In place of calculations or measurements, all entries below give a machine-learned model's estimate of what the named method would yield. Some random noise has been added.

For reference, the estimated HSE06 hybrid DFT stepwise interstitial binding energy for a single Na interstitial attached to a vacant site bordered by four Te in substitutional positions in α-Ge (remark: all defects neutral) is 0.9 eV.
Estimated r2SCAN meta-GGA predicts the segregation energy (best interface site versus semiconductor bulk, negative values favour pile-up) for one Ta atom in an interstitial position at the plane of contact between Sb and Si(001) (remark: an idealized interface) to be about -0.60 eV.
The estimated r2SCAN meta-GGA value of the relaxed separation work (lower of the values for leaving the impurity on the film or on the substrate) for W(110) on MoN(10-11) with 3.5 atoms/nm² of Ti where the two meet (remark: not checked against measurements) is 4.07 J/m^2.
[estimated HSE06 hybrid DFT] The pair binding energy (positive if bound) for neutral defects for Cr on Ge's site next to O on Ge's site in diamond-cubic Ge (Fd-3m) is 2.2 eV.
Checked the estimated HSE06 hybrid DFT binding energy (positive if they attract) (between neutral defects) for a nearest-neighbor O_i–As_Ge pair in zinc-blende SiGe (F-43m, cubic, ordered alloy) and got about 0.86 eV.
Turning to a Ruᵢ-Pt_{Zn} pair in wurtzite ZnO, the estimated HSE06 hybrid DFT binding energy E_b for neutral pair from neutral constituents (energy cost of separating the pair) amounts to 3.5 eV.
The Eb (neutral pair from neutral constituents, positive = bound) that estimated HSE06 hybrid DFT assigns to the Clᵢ-Va_{Ge} complex in Ge is 2.5 eV.
When a vacancy of Se next to P on Se's site in zinc-blende ZnSe (F-43m) is treated with estimated HSE06 hybrid DFT, the binding energy (positive if they attract) (between neutral defects) is about 2.22 eV.
What does estimated HSE06 hybrid DFT give for the pair binding energy (neutral defects, energy released on pairing) of the Re_Cu–F_i pair in cubic dicopper oxide (Pn-3m)? 2.3 eV.
Entry for Bi at a site normally held by Ge at an interface site in the a-Ga2O3/Ge(001) stack (remark: an idealized interface; a learned potential made the glass): estimated r2SCAN meta-GGA best-site segregation energy = -0.9 eV.
Q: What is the estimated HSE06 hybrid DFT association energy for neutral defects (> 0 is attractive) for substitutional Li adjacent to substitutional Sb in cubic diamond (carbon)? A: about 9.3 eV.
Entry for a Ca_Ge-F_Ge pair in diamond-cubic germanium (Fd3̄m): estimated HSE06 hybrid DFT binding energy (positive if they attract) (between neutral defects) = 3.36 eV.
Our estimated HSE06 hybrid DFT estimate of the E_bind (positive if bound) for neutral defects for the complex formed by an interstitial manganese atom and an interstitial fluorine atom in CdTe is 1.8 eV.
Within estimated r²SCAN+rVV10, the work of separation for the Au(111)-on-NbC(110) interface carrying S at an areal density of 13.1 nm^-2 (remark: this method has passed no lab check, and failed one on pairs that react) comes to 0.63 J/m^2.
Going by estimated HSE06 hybrid DFT, the total binding energy (fully separated minus clustered, neutral charge states throughout) for the dopant-decorated vacancy SnBeV in diamond-cubic germanium (No. 227) should be 1.5 eV.
